## Si11As24Sb16Te31Se18 glass
ML-r2SCAN+D3 results
remark: a learned potential made the glass
formation energy per atom: 0.0 eV/atom

## ordered CuInSe0.5S1.5 (space group C2), Te_Se center
ML-HSE06 results
remark: further charges may be stable
charge-state transition level (+/0) referenced to the VBM: 0.0 eV

## ErCuIr6(3 0 1) (space group P4/mmm)
ML-r²SCAN results
workfunction: 4.5 eV

## LiBiHfS4 (space group Imma)
ML-r²SCAN results
low-frequency dielectric constant: 34

## BeAlAsPo (space group R3m), (0001) surface
ML-r²SCAN results
E_surf: 0.7 J/m²

## CaTi4(PO4)6 (space group R-3), at 300 K
ML-r²SCAN results
lattice contribution to thermal conductivity in the isotopically pure limit: 1.6 W/mK

## La5PdTe4 (space group I4/m)
ML-r²SCAN results
shear modulus G: 24 GPa

## Li2CN2(0 1 0) (space group C2/m)
ML-r²SCAN results
ionization energy: 5.2 eV

## GaCrO3 (space group Pnma)
ML-r2SCAN+U and HSE06 results
low-frequency dielectric constant: 14

## amorphous Sb73La14Hf13 oxide
ML-HSE06 results
remark: a learned potential made the glass
predicted band gap (tail states included): 3.8 eV

## Ag2PSe3 (space group P212121), C_Se center
ML-HSE06 results
remark: further charges may be stable
charge-state transition level (0/-) referenced to the VBM: 0.7 eV

## Fe(Tc2H5)2(SO4)2 (space group P-1)
ML-r2SCAN+U+rVV10 and HSE06 results
low-frequency dielectric constant: 8

## Be12AsP7Se32 (space group P43), (110) surface, from the bulk band edges
ML-HSE06 results
ionization energy: 6.2 eV

## Mg2CoRhAs2 (space group Ibam)
ML-r²SCAN results
bulk modulus B: 100 GPa

## BaHfN2(001) [P4/nmm]/TiIr3(100) [Pm-3m] interface
ML-r2SCAN+rVV10 results
remark: this method failed a lab check
separation work: 2.0 J/m²

## ordered Rb0.5Na0.5NO3 (space group I-42d)
ML-r²SCAN results
bulk modulus B: 20 GPa